These calculated values have been blurred a little, so none is exact

When Zr on Hf's site next to a vacancy of O in HfO2 (Pca21) is calculated with approximate HSE06, the double acceptor level (-1/-2) above E_v is 5.74 eV.